Learned estimates of DFT results for real and hypothetical materials:

Q: What does ML-r2SCAN meta-GGA give for rhombohedral K2PdHgH6 in R3?
A: The electronic permittivity by r2SCAN is 4.89.

Task: estimate the ML-r2SCAN+U and HSE06 result for cubic HgMnFe4O8 in F-43m.
Answer: electronic permittivity 5.47

Task: estimate the ML-HSE06 hybrid DFT result for Na2TiF6 in P42/mnm.
Answer: electronic permittivity 1.99

Task: estimate the ML-r2SCAN and r2SCAN+rVV10 result for CsKTm2Te4 in P21212.
Answer: electronic permittivity 6.04

Q: What does ML-r2SCAN+U and HSE06 give for Cr3(As2O7)2 in P1?
A: The electronic permittivity is 3.52.

Task: estimate the ML-r2SCAN meta-GGA result for NaInS2 in R-3m.
Answer: electronic permittivity by r2SCAN 5.39

Q: What does ML-r2SCAN meta-GGA give for rhombohedral Na2Sn(OH)6 in R-3?
A: The electronic permittivity by r2SCAN is 2.54.

Q: What does ML-r2SCAN meta-GGA give for tetragonal AgCd2AlS4 in I-42m?
A: The electronic permittivity by r2SCAN is 5.36.

Q: What does ML-HSE06 hybrid DFT give for tetragonal Sr3Cu2Sc2O5S2 in I4/mmm?
A: The electronic permittivity is 4.72.

Q: What does ML-r2SCANh give for monoclinic Cs2Bi2V2WO12 in C2/c?
A: The electronic permittivity is 3.69.

Q: What does ML-r2SCAN meta-GGA give for Cu2ScAlO4 in P312?
A: The electronic permittivity is 5.36.

Q: What does ML-r2SCAN meta-GGA give for monoclinic CuPdS2 in P2_1/m?
A: The electronic permittivity is 14.3.